At the ML-DFT (r2SCAN) level, ThNa2H6 (No. 1) shows a maximum thickness-shear electromechanical coupling coefficient k² of 5.4 %. According to ML-r2SCAN shifted to the HSE06 gap, AgTiSr6BaB9O23 (No. 15) has a predicted absorption edge offset above Eg of 0.110 eV.